BaBi3O4SeI (Pm) by ML-DFT (r2SCAN) -> valence-band hole effective mass 1.18 m_0
K2GeP2 (Ibam) by ML-r2SCAN+rVV10 -> valence-band hole effective mass 1.25 m_0
Ba3PbHf2O9 (P-3m1) by ML-DFT (r2SCAN) -> valence-band hole effective mass 1.93 m_0
VSeXe3F12 (P-4m2) by ML-r2SCAN+rVV10 -> valence-band hole effective mass 12.4 m_0